Estimated by a model fitted to DFT

Q: What does estimated r2SCAN+rVV10 give for Cu3Au (100) on a SnTe (111) substrate (remark: this method failed a lab check: work of separation)?
A: The interfacial work of separation is 1.38 J/m^2.

Q: What does estimated r2SCAN+rVV10 give for R-3m Bi(0001) on I4/mmm Gd2BiO2(101)?
A: The interfacial work of separation is 0.45 J/m^2.

Q: What does estimated r2SCAN+rVV10 give for V (100) on a CsAu (110) substrate (remark: this method failed a lab check: work of separation)?
A: The interfacial work of separation is 1.52 J/m^2.

Q: What does estimated r2SCAN+rVV10 give for NbAs (001) on an InN (10-10) substrate (remark: this method failed a lab check: work of separation)?
A: The interfacial work of separation is 3.4 J/m^2.